calcium aluminum germanide (CaAlGe3) in I4mm, tetragonal | ML-r²SCAN | interband ε2 (0.5 eV): 22.0